Estimated by a model fitted to DFT

Within ML-r2SCAN, vacancy-mediated La diffusion in Ni (Fm-3m) (fcc, on Ni's site, paired with a vacancy of Ni) is found to have a diffusion barrier of 1.66 eV.
Mobile interstitial Ni in the +2 charge state in zinc-blende InP was studied in ML-predicted r2SCAN, where its migration energy equals 0.95 eV.
Within ML-estimated r2SCAN, the -1 state of N_int in LaAlO3 (rhombohedral) is found to have a migration energy of 1.27 eV.
Within surrogate r2SCAN, the Ta interstitial carrying total charge +3 in Si3N4 (β-phase) is found to have a hopping barrier for long-range diffusion of 1.06 eV.
Mobile interstitial Mn [+1] in GeO2 (α-quartz) was studied in ML-predicted r2SCAN, where its diffusion barrier equals 0.36 eV.
Within ML-r2SCAN, the +2 state of the interstitial Ba atom in diamond is found to have a migration barrier of 2.86 eV.
The B_Hf–V_Hf complex [-5] in HfO2 (P21/c) (monoclinic) was studied in ML-r2SCAN, where its energy barrier for diffusion (excluding formation) equals 2.38 eV.
Mo interstitial with charge +2 in SiC (4H) was studied in ML-estimated HSE06, where its energy barrier for diffusion (excluding formation) equals 3.26 eV.
Within ML-predicted r2SCAN, N(i) in charge state +3 in CaF2 (Fm-3m) (fluorite-type) is found to have an activation energy for migration of 0.91 eV.
Migration of interstitial Fe in Y3Al5O12 (Ia-3d) (garnet, charge +2) was studied in ML-predicted r2SCAN, where its migration barrier equals 0.81 eV.
Within estimated r2SCAN, interstitial La atoms in the +3 charge state in zinc-blende GaP is found to have a diffusion barrier of 1.47 eV.
Within ML-predicted HSE06, the Cr interstitial [+3] in GaAs (F-43m) (zinc-blende) is found to have a migration barrier of 1.36 eV.